# Estimates from a network trained on simulations for materials that may not exist

Calculations on a substitutional O impurity at the P site (O$_\text{P}$) in MgSiP$_{2}$ (magnesium silicon diphosphide) [Pna2$_{1}$] with ML-HSE06 (remark: further charges may be stable) yield a (+1/0) donor level above the valence band of 1.20 eV.

With ML-r²SCAN+rVV10, we obtain for the (100) surface of IrWTe4 [Pmn21] a work function of 4.80 eV.

Calculations on Ca$_{2}$Ge$_{6}$Mo$_{3}$O$_{20}$ [I4$_{1}$md] with ML-r²SCAN+U and HSE06 yield a static dielectric constant ε$_{0}$ of 18.3.

Calculations on Sc$_{7}$TiGa$_{6}$IrRh$_{3}$ [R$\bar{3}$m] with ML-r2SCAN yield a predicted E$_{gap}$ of 0.00 eV.

Calculations on LaZnTe5RhO14 [C2/c] with ML-r2SCAN yield an incompressibility of 53 GPa.

With an ML model of a dielectric-dependent hybrid + spin-orbit coupling, we obtain for the β-AlIn$_{0.25}$Ga$_{0.75}$O$_{3}$/β-Al$_{0.25}$In$_{0.25}$Ga$_{1.5}$O$_{3}$ heterojunction on β-Al$_{1.25}$In$_{0.25}$Ga$_{0.5}$O$_{3}$($\bar{2}$01) (remark: this method failed a lab check) an electron barrier from the first layer into the second layer of -0.52 eV.

With ML-r²SCAN with HSE06 band edges, we obtain for the Ti$_{3}$Pt$_{5}$/Si(111) interface (remark: this method failed a lab check) a Schottky barrier to the conduction band of 0.61 eV.

With ML-HSE06, we obtain for Na$_{2}$CaO$_{2}$ [I4/mmm] an ε$_{∞}$ of 2.83.

Calculations on Ca$_{4}$Cu$_{5}$Ag [C2/m] with ML-r2SCAN yield a ΔE$_{f}$ of -0.09 eV atom⁻¹.

Calculations on the AlGaAs (Al content 87.5%)/In$_{0.1875}$Al$_{0.75}$Ga$_{0.0625}$P heterojunction on GaAs(001) with ML-HSE06 + spin-orbit coupling (remark: this method failed a lab check) yield a hole barrier from the first layer into the second layer of 0.33 eV.

With ML-r²SCAN+rVV10 with HSE06 band edges, we obtain for the RhTe$_{2}$/single-layer MoSSe (Se side down) junction (remark: this method failed a lab check) a Schottky barrier to the conduction band of 1.19 eV.

Calculations on IrVTe [P2$_{1}$3] with ML-r2SCAN yield an orientation-averaged linear expansion coefficient α(300 K) of 7.8 ×10⁻⁶ K⁻¹.

Calculations on amorphous K-doped SiO$_{2}$ (11 cation % K) with ML-r²SCAN with HSE06's shift (remark: a learned potential made the glass; this method failed a lab check) yield a predicted Tauc gap of 7.25 eV.

With ML-r²SCAN+rVV10, we obtain for Pm-3m NdZn(110) on Pmc21 InGaN2(100) [wurtzite (11-20)] (remark: this method failed a lab check) a W$_{sep}$ of 2.45 J m⁻².

Calculations on C$_{10}$H$_{17}$FO$_{5}$S [P$\bar{1}$] with ML-HSE06 yield a predicted E$_{gap}$ of 6.22 eV.

With ML-r²SCAN+rVV10 with HSE06 band edges, we obtain for a Lu$_{2}$Si$_{2}$O$_{7}$(010)/Si(111) stack, fit 4 a hole barrier from the film into the substrate of -3.62 eV.

With ML-r2SCAN, we obtain for TaZr$_{5}$N$_{6}$ [P$\bar{3}$m1] a predicted E$_{gap}$ of 0.00 eV.

With ML-HSE06, we obtain for Ba2MnS3 [Pnma] an ε$_{∞}$ of 4.86.

Calculations on an isolated Ir impurity in Mg (elemental magnesium) [I4/mmm] with ML-r2SCAN yield a heat of solution with respect to the pure elemental solute of -0.96 eV.

With ML-HSE06 + spin-orbit coupling, we obtain for the ZnCdSe (Zn content 37.5%)/In$_{0.75}$Ga$_{0.25}$As$_{0.3125}$P$_{0.6875}$ heterojunction on In$_{0.375}$Al$_{0.625}$As(001) (remark: this method failed a lab check) a hole barrier from the first layer into the second layer of -0.49 eV.

Calculations on the (102) facet of Al$_{6}$AgPd$_{6}$O$_{18}$ [P2/m] with ML-r2SCAN yield a ΔE_F* (r2SCAN) of -0.28 eV.

With ML-r2SCAN, we obtain for NaSr2OsO6 [P21/c] a ΔE$_{f}$ of -2.18 eV atom⁻¹.

Calculations on Cr in Ag at 650 K with ML-r2SCAN yield a grain boundary segregation free energy of -0.03 eV.

Calculations on Al/Ba site exchange in Ba$_{2}$Al$_{2}$O$_{5}$ [Ima2] (charge: 0) with ML-r2SCAN yield an energy required to interchange two atoms on nearby lattice sites of 3.96 eV.